## InIr on a-Al2O3
ML-DFT-r2SCAN results
remark: a learned potential made the glass; this method failed a lab check
EWF: 4.15 eV